Output of a DFT surrogate (not simulated directly):

| Crystal | Theory | Remark | Modulus of elasticity [GPa] |
|---|---|---|---|
| melt-quenched amorphous Al-Si-P-O (cation ratio Al:Si:P = 56:30:14) | ML-r²SCAN+rVV10 | a learned potential made the glass | 92 |
| melt-quenched amorphous Pb-Se-Si (22 at.% Se and 8 at.% Si, balance Pb) | ML-r²SCAN+rVV10 | a learned potential made the glass | 26.8 |
| melt-quenched amorphous Zr-Bi-Ti-O (cation ratio Zr:Bi:Ti = 40:34:26) | ML-r²SCAN+rVV10 | a learned potential made the glass | 92 |
| melt-quenched amorphous Si-B-Al-O (cation ratio Si:B:Al = 43:42:15) | ML-r²SCAN+rVV10 | a learned potential made the glass | 49.0 |
| amorphous Nb93Hf7 oxide | ML-r²SCAN+rVV10 | a learned potential made the glass | 68 |
| melt-quenched amorphous Hf<sub>32.6</sub>Zr<sub>4.9</sub>O<sub>37.5</sub>N<sub>25</sub> | ML-r²SCAN+rVV10 | a learned potential made the glass | 163 |
| amorphous Ni85Nb15 oxide | ML-r²SCAN+rVV10 | a learned potential made the glass | 103 |
| melt-quenched amorphous B-C-N (31 at.% C and 5 at.% N, balance B, ρ = 1.539 g/cm³) | ML-r²SCAN+rVV10 | a learned potential made the glass | 131 |
| melt-quenched amorphous Se-S-Ge (27 at.% S and 26 at.% Ge, balance Se) | ML-r²SCAN+rVV10 | a learned potential made the glass | 12.9 |
| amorphous Co66Si21Zr13 | ML-r²SCAN | a learned potential made the glass; the modulus is about 15% above a fully relaxed glass's | 162 |
| a-Ni-W (47 at.% W, balance Ni) | ML-r²SCAN | a learned potential made the glass; the modulus is about 15% above a fully relaxed glass's | 185 |
| amorphous Hf65Ni20Ti15 oxide | ML-r²SCAN+rVV10 | a learned potential made the glass | 141 |
| amorphous Si88P12 oxynitride with 36% N | ML-r²SCAN+rVV10 | a learned potential made the glass | 123 |
| amorphous Sr33Te25Zr21Hf21 oxide | ML-r²SCAN+rVV10 | a learned potential made the glass | 69 |
| amorphous Ge51Se49 | ML-r²SCAN+rVV10 | a learned potential made the glass | 31.5 |
| melt-quenched amorphous Ta-P-Hf-O (cation ratio Ta:P:Hf = 47:29:24) | ML-r²SCAN+rVV10 | a learned potential made the glass | 80 |
| melt-quenched amorphous SiC<sub>1.439</sub> (ρ = 2.531 g/cm³) | ML-r²SCAN+rVV10 | a learned potential made the glass | 238 |
| melt-quenched amorphous Al<sub>16</sub>Zr<sub>16</sub>Si<sub>9</sub>O<sub>29.5</sub>N<sub>29.5</sub> | ML-r²SCAN+rVV10 | a learned potential made the glass | 160 |
| melt-quenched amorphous S-Sb-Se-As (31 at.% Sb, 17 at.% Se and 7 at.% As, balance S) | ML-r²SCAN+rVV10 | a learned potential made the glass | 19.0 |
| a-Fe-B-Hf (39 at.% B and 9 at.% Hf, balance Fe) | ML-r²SCAN | a learned potential made the glass; the modulus is about 15% above a fully relaxed glass's | 209 |
| melt-quenched amorphous Mo-W-N (41 at.% W and 8 at.% N, balance Mo) | ML-r²SCAN | a learned potential made the glass; the modulus is about 15% above a fully relaxed glass's | 204 |
| melt-quenched amorphous C-B-N (32 at.% B and 22 at.% N, balance C, ρ = 2.802 g/cm³) | ML-r²SCAN+rVV10 | a learned potential made the glass | 432 |
| melt-quenched amorphous Si-Te-Sb (30 at.% Te and 24 at.% Sb, balance Si) | ML-r²SCAN+rVV10 | a learned potential made the glass | 37.7 |
| melt-quenched amorphous Se-Si-Hf (11 at.% Si and 6 at.% Hf, balance Se) | ML-r²SCAN+rVV10 | a learned potential made the glass | 13.7 |
| amorphous Hf50Ta35Ti15 oxide | ML-r²SCAN+rVV10 | a learned potential made the glass | 123 |
| amorphous Al47Y26Si14B13 oxynitride with 50% N | ML-r²SCAN+rVV10 | a learned potential made the glass | 143 |
| a-Fe-Co-B (20 at.% Co and 18 at.% B, balance Fe) | ML-r²SCAN | a learned potential made the glass; the modulus is about 15% above a fully relaxed glass's | 173 |
| a-Ni-Zr-B (28 at.% Zr and 12 at.% B, balance Ni) | ML-r²SCAN | a learned potential made the glass; the modulus is about 15% above a fully relaxed glass's | 116 |
| a-Zr-Ta-Si (28 at.% Ta and 4 at.% Si, balance Zr) | ML-r²SCAN | a learned potential made the glass; the modulus is about 15% above a fully relaxed glass's | 80 |
| melt-quenched amorphous SiC<sub>24</sub> (ρ = 3.218 g/cm³) | ML-r²SCAN+rVV10 | a learned potential made the glass | 680 |
| melt-quenched amorphous Al-Si-Zr-B-O (cation ratio Al:Si:Zr:B = 49:41:5:5) | ML-r²SCAN+rVV10 | a learned potential made the glass | 94 |
| a-Hf-B-W (18 at.% B and 6 at.% W, balance Hf) | ML-r²SCAN | a learned potential made the glass; the modulus is about 15% above a fully relaxed glass's | 113 |